Parameter used for Pr4ZnCdPt4S16 — ML-estimated incompressibility: 109 gigapascals